Surrogate-model predictions

4H-SiC (P63mc), vacancy of Si next to interstitial vanadium (V, which isn't a vacancy) by ML-predicted HSE06 (remark: shallow levels aren't counted) -> acceptor ionization energy (-/0) 1.87 eV
zinc-blende GaAs (F-43m), Nb on Ga's site next to Si on Ga's site by ML-HSE06 (remark: shallow levels aren't counted) -> thermodynamic +3/+2 level above the valence band 0.11 eV
α-Al2O3, nearest-neighbor pair of a vacant oxygen site and tantalum at an aluminum site by ML-HSE06 (remark: shallow levels aren't counted) -> -3/-4 ionization level above the VBM 7.91 eV
monoclinic HfO2 (P21/c), W_Hf substitution beside Be in place of one Hf atom by ML-predicted HSE06 (remark: shallow levels aren't counted) -> ε(-1/-2) above the valence band maximum 4.08 eV
HfZrO4 (Pc), complex of a single Cu atom replacing Zr and the W-on-Zr substitution at nearest-neighbour separation, an ordered alloy by ML-predicted HSE06 (remark: shallow levels aren't counted) -> thermodynamic charge transition level (0/-1) from the valence band 2.71 eV
β-Si3N4, nearest-neighbor pair of a S_N substitution and Hf substituting for Si by surrogate HSE06 (remark: shallow levels aren't counted) -> energy of the 0/-1 transition above the valence band top 4.05 eV
wurtzite GaN, complex of Cd substituting for Ga and Hf substituting for Ga by ML-predicted HSE06 (remark: shallow levels aren't counted) -> transition level above valence band (+1/0) 0.07 eV
bixbyite Y2O3, Ga atom occupying an O site next to an extra, interstitial Li atom by ML-HSE06 (remark: shallow levels aren't counted) -> ε(+4/+2) referenced to the valence band edge 2.4 eV
Si (elemental silicon), vanadium interstitial defect adjacent to a native Si interstitial by ML-predicted HSE (remark: shallow levels aren't counted) -> trap level Et − Ev (+1/0) 0.78 eV
β-Ga2O3, Mo on the Ga sublattice immediately neighbouring the Hf_Ga substitutional defect by surrogate HSE06 (remark: shallow levels aren't counted) -> ε(+3/+2) − E_V 1.69 eV
wurtzite AlN, nearest-neighbor pair of a sodium atom at an interstitial site and a sulfur atom occupying a nitrogen site by surrogate HSE06 (remark: shallow levels aren't counted) -> transition level above valence band (+2/+1) 4.59 eV
zinc-blende AlAs, complex of Li at an Al site and interstitial F by surrogate HSE06 (remark: shallow levels aren't counted) -> position of the 0/-1 level above the VBM 0.52 eV
rhombohedral LaAlO3, 1NN complex of the C-on-O substitution with interstitial La by ML-predicted HSE06 (remark: shallow levels aren't counted) -> energy of the 0/-1 transition above the valence band top 5.01 eV
monoclinic ZrO2, Be on Zr's site next to interstitial C by surrogate HSE06 (remark: shallow levels aren't counted) -> ε(-1/-2) − E_V 3.87 eV
α-quartz SiO2, Fe_Si-Lu_Si pair by ML-HSE06 (remark: shallow levels aren't counted) -> E(0/-1) − E_VBM 2.31 eV
InGaZnO4 (P2/m), Ag on Ga's site next to Si on In's site, an ordered alloy by surrogate HSE06 (remark: shallow levels aren't counted) -> location of ε(0/-1) above the valence band edge 1.35 eV
h-BN (P63/mmc), Ta on B's site next to interstitial O by surrogate HSE06 (remark: shallow levels aren't counted) -> location of ε(-1/-2) above the valence band edge 5.22 eV
wurtzite ZnO, Be_i-Li_i complex by ML-predicted HSE06 (remark: shallow levels aren't counted) -> transition level above valence band (+3/+1) 2.35 eV
zinc-blende GaP, substitutional Sc on the Ga site and a vacancy left by a missing P atom on neighbouring sites by ML-estimated HSE06 (remark: shallow levels aren't counted) -> transition level above valence band (0/-1) 1.07 eV
C (Fd-3m), S at a C site next to interstitial Cl by ML-predicted HSE06 (remark: shallow levels aren't counted) -> +1/0 charge-state transition energy above the VBM 3.41 eV
tetragonal SrTiO3, nearest-neighbor pair of a tungsten atom occupying a strontium site and chlorine substituting for oxygen by surrogate HSE06 (remark: shallow levels aren't counted) -> E(+5/+4) − E_VBM 1.82 eV
rock-salt MgO, Br on O's site next to interstitial Co by estimated HSE06 (remark: shallow levels aren't counted) -> transition level above valence band (+4/+3) 0.59 eV
bixbyite In2O3 (Ia-3), complex of Sn in place of one In atom and a N_i interstitial by ML-HSE06 (remark: shallow levels aren't counted) -> transition level above valence band (+2/+1) 1.63 eV
HfSiO4 (I41/amd), Al occupying one Si site next to Sc on the Si sublattice by estimated HSE06 (remark: shallow levels aren't counted) -> transition level above valence band (0/-1) 0.93 eV